Crystal & Theory & Ideal work of separation (unrelaxed) [J/m2] \\
\hline
monolayer ZrS2 on Zr(0001) & ML-r2SCAN+rVV10 & 3.31 \\
ML SnS/Al(111) & ML-r2SCAN+rVV10 & 0.54 \\
ML MoTe₂/Tl(0001) & ML-r2SCAN+rVV10 & 0.48 \\
ML GaS/Ta(110) & ML-r2SCAN+rVV10 & 4.96 \\
monolayer TiS3 on In(001) & ML-r2SCAN+rVV10 & 0.47 \\
monolayer Bi2Te3 on Ag(111) & ML-r2SCAN+rVV10 & 0.80 \\
ML Sb₂Te₃/Ru(0001) & ML-r2SCAN+rVV10 & 1.99 \\
ML InSe/CoSi₂(111) & ML-r2SCAN+rVV10 & 0.32 \\
monolayer Bi2Se3 on NbN(100) & ML-r2SCAN+rVV10 & 1.55 \\
monolayer PtSe2 on Td-WTe2 & ML-r2SCAN+rVV10 & 0.27 \\
ML SnS₂/Rh(111) & ML-r2SCAN+rVV10 & 3.16 \\
ML phosphorene/Ti(0001) & ML-r2SCAN+rVV10 & 5.78 \\
ML HfSe₂/Pd(110) & ML-r2SCAN+rVV10 & 1.41 \\
ML TiS₃/TiC(100) & ML-r2SCAN+rVV10 & 0.50 \\
ML TiS₃/PtTe₂ & ML-r2SCAN+rVV10 & 0.34 \\
ML WS₂/Ta(100) & ML-r2SCAN+rVV10 & 2.06 \\
ML GaTe/Ti(0001) & ML-r2SCAN+rVV10 & 1.76 \\
ML WSi₂N₄/Sn(101) & ML-r2SCAN+rVV10 & 0.29 \\
ML GeSe/Mo(111) & ML-r2SCAN+rVV10 & 4.47 \\
ML HfS₂/Sb(0001) & ML-r2SCAN+rVV10 & 0.25 \\
ML MoSSe (Se side down)/Ti₃C₂Cl₂ & ML-r2SCAN+rVV10 & 0.29 \\
ML PtTe₂/Sn(101) & ML-r2SCAN+rVV10 & 0.53 \\
ML antimonene/HfTe₂ & ML-r2SCAN+rVV10 & 0.22 \\